Surrogate-model predictions

We ran ML-predicted r2SCAN meta-GGA on Si-vacancy-assisted migration of Si-site In in 4H-silicon carbide (q = -2) and found that its migration barrier is 3.57 eV.